These calculated values have been blurred a little, so none is exact.

In the case of the H–vacancy complex (H_i–v_O) in rutile GeO2 (P4_2/mnm), the metastable transition level above valence band (+3/+2) from approximate DFT-r2SCAN is 1.39 eV.
The value we adopt for the approximate r2SCAN+rVV10 with HSE06 band edges hole barrier of the Co(0001) [P6_3/mmc]/Sb2TeSe2(0001) [R3m] interface (remark: this method failed a lab check: a barrier's change between two metals on one substrate) is about 1.44 eV.
The predicted binding energy (positive if they attract) (between neutral defects) for the Zn–Sn complex (ZnIn–SnIn) in bixbyite In2O3 (Ia-3), using approximate DFT-HSE06, is about 2.3 eV.
Checked the approximate DFT-HSE06 transition level above valence band (+2/+1) for the Zr–Al complex (ZrLa–AlLa) in A-La2O3 (remark: the host may rearrange around Al_La–Zr_La(+2)) and got about 0.33 eV.
Going by approximate DFT-r2SCAN, the lowest energy found relative to the nearest pair (charge +1, 4.01 Å apart) for the Si–Bi complex (SiGe–BiGe) in diamond-cubic Ge should be 0.09 eV.
